Estimates for ideal, clean interfaces

We ran ML-r²SCAN+rVV10 on Pm-3m ScPt<sub>3</sub>(111)/Pm-3m PbTiO<sub>3</sub>(110) (remark: this method failed a lab check: work of separation) and found that its ideal work of separation is 1.9 J m-2. We ran ML-r²SCAN+rVV10 on I23 Bi<sub>12</sub>SiO<sub>20</sub>(100)/Pnna GeAsSe(001) and found that its ideal work of separation is 0.4 J m-2. When Cmcm CaTi2O4(001) on P63/mmc Nb2AlC(0001) is calculated with ML-r²SCAN+rVV10, the ideal work of separation is 2.6 J m-2. We ran ML-r²SCAN+rVV10 on Im-3m Ta(100)/C2/m Lu<sub>2</sub>Si<sub>2</sub>O<sub>7</sub>(110) (remark: this method failed a lab check: work of separation) and found that its ideal work of separation is 1.8 J m-2.